According to ML-HSE06 + SOC, the MgS1−xSex (x = 0.75)/GaAs1−xSbx (x = 0.625) interface, pseudomorphic on In0.5Al0.5As(001) (remark: this method failed a lab check) has a CBM of GaAs0.375Sb0.625 relative to MgS0.25Se0.75 of -0.42 eV.

According to ML-HSE06 + SOC, AlAs0.125Sb0.875/Al0.6875Ga0.3125As0.25Sb0.75 on InAs(001) (remark: this method failed a lab check) has a CBM of Al0.6875Ga0.3125As0.25Sb0.75 relative to AlAs0.125Sb0.875 of -0.03 eV.

According to ML-HSE06 + SOC, the AlAs1−xPx (x = 0.6875)/Al0.6875Ga0.3125As0.5625P0.4375 interface, pseudomorphic on GaAs(001) (remark: this method failed a lab check) has a CBM of Al0.6875Ga0.3125As0.5625P0.4375 relative to AlAs0.3125P0.6875 of 0.27 eV.

At the ML-HSE06 + SOC level, the InAs1−xPx (x = 0.8125)/In0.3125Al0.25Ga0.4375As interface, pseudomorphic on Al0.1875Ga0.8125As(110) (remark: this method failed a lab check) shows a CBM of In0.3125Al0.25Ga0.4375As relative to InAs0.1875P0.8125 of 0.26 eV.

At the ML-HSE06 + SOC level, the MgxZn1−xO (x = 0.125)/AlxGa1−xN (x = 0.125) interface, pseudomorphic on AlN(0001) (remark: this method failed a lab check) shows a CBM of Al0.125Ga0.875N relative to Mg0.125Zn0.875O of 0.40 eV.

According to ML-HSE06 + SOC, MgS0.125Te0.875/Cd0.25Mg0.75Te on CdTe(001) (remark: this method failed a lab check) has a CBM of Cd0.25Mg0.75Te relative to MgS0.125Te0.875 of -0.15 eV.

According to ML-HSE06 + SOC, the InxGa1−xAs (x = 0.25)/GaAs1−xSbx (x = 0.75) interface, pseudomorphic on BP(001) (remark: this method failed a lab check) has a CBM of GaAs0.25Sb0.75 relative to In0.25Ga0.75As of 0.18 eV.

According to ML-HSE06 + SOC, Al0.25Ga0.75N/In0.375Al0.1875Ga0.4375N on GaN(0001) (remark: this method failed a lab check) has a CBM of In0.375Al0.1875Ga0.4375N relative to Al0.25Ga0.75N of -1.03 eV.

At the ML-HSE06 + SOC level, In0.9375Ga0.0625As0.9375Sb0.0625/In0.375Ga0.625As on InP(001) (remark: this method failed a lab check) shows a CBM of In0.375Ga0.625As relative to In0.9375Ga0.0625As0.9375Sb0.0625 of 0.18 eV.

At the ML-HSE06 + SOC level, the GaAs/InxAl1−xAs (x = 0.3125) interface, pseudomorphic on InP(001) (remark: this method failed a lab check) shows a CBM of In0.3125Al0.6875As relative to GaAs of 0.56 eV.

At the ML-HSE06 + SOC level, the In0.5Ga0.5As0.75Sb0.25/AlSb interface, pseudomorphic on InP(001) (remark: this method failed a lab check) shows a CBM of AlSb relative to In0.5Ga0.5As0.75Sb0.25 of 0.75 eV.

At the ML-HSE06 + SOC level, the Si1−xGex (x = 0.9375)/Si1−xGex (x = 0.21875) interface, pseudomorphic on Ge(110) (remark: this method failed a lab check) shows a CBM of Si0.78125Ge0.21875 relative to Si0.0625Ge0.9375 of -0.32 eV.

At the ML-HSE06 + SOC level, the InAs/In0.5Al0.5As0.9375Sb0.0625 interface, pseudomorphic on GaSb(001) (remark: this method failed a lab check) shows a CBM of In0.5Al0.5As0.9375Sb0.0625 relative to InAs of 0.59 eV.

At the ML-HSE06 + SOC level, the ZnTe/In0.3125Al0.5Ga0.1875As interface, pseudomorphic on In0.75Al0.25As(001) (remark: this method failed a lab check) shows a CBM of In0.3125Al0.5Ga0.1875As relative to ZnTe of -0.90 eV.

According to ML-HSE06 + SOC, the Si1−xGex (x = 0.65625)/GaAs interface, pseudomorphic on GaAs(001) (remark: this method failed a lab check) has a CBM of GaAs relative to Si0.34375Ge0.65625 of 0.09 eV.

At the ML-HSE06 + SOC level, the Sn1−xGex (x = 0.5)/AlxGa1−xAs (x = 0.1875) interface, pseudomorphic on Si(110) (remark: this method failed a lab check) shows a CBM of Al0.1875Ga0.8125As relative to Sn0.5Ge0.5 of 0.65 eV.